Machine-learning estimates, not calculations

[estimated r2SCAN+rVV10] lithium telluride (111) (Fm3̄m) grown on bismuth selenide (0001) (R3̄m): work per unit area to separate the interface into two free surfaces = 0.25 J m-2